Rough figures, taken from calculations and perturbed at random.

When Ga for Ge in plane 3 (site 5, with 2 Ge and 2 Si as neighbours) at a contact of amorphous Ti0.50(Si,Ge)0.50 on Si0.5Ge0.5, wide sample 7 is treated with approximate HSE06 (Ansatz, unrelaxed), the segregation energy from the bulk is -0.46 eV.
The approximate r²SCAN+rVV10 with HSE06 band edges result for the hole barrier from the lower sheet into the upper of ZrNBr on PtSSe (remark: this method failed a lab check: barrier for holes) is 0.9 eV.
Using approximate r²SCAN+rVV10 with HSE06 band edges, we find that the electron barrier from the lower sheet into the upper for Mo0.25W0.75Te2 on WTeSe is about 0.6 eV.
Note that the approximate HSE segregation energy (from the interior of Ge) for Cl_i at the Ge/Si(110) heterointerface (1.59 × 10¹⁴ atoms per square centimeter) (remark: another sort of site lies lower) is about 0.01 eV.
With exchange and correlation described by approximate r²SCAN+rVV10 with HSE06 band edges, the conduction offset (film less substrate) for the Ag2SiS3(001)/Zr3GeO8(101) interface is about -0.89 eV.
For the complex formed by a carbon-on-oxygen substitution and a zirconium-on-gallium substitution (CO–ZrGa) in monoclinic Ga2O3, the binding energy (positive if they attract) (between neutral defects) at the approximate HSE level of theory is 0.16 eV.
In the case of Se for Si in the film (site 1, with 4 Ti and 1 Si as neighbours) at a contact of amorphous Ti0.50Si0.50 on Si, sample 1, the segregation energy from the bulk from approximate HSE06+SOC is about -2.06 eV.
Our approximate r²SCAN estimate of the upper bound on the migration barrier (within the (2 0 -1) plane) for Cl_i diffusion in Al2O3 (C2/m, θ-phase, q = +1) is 2.38 eV.
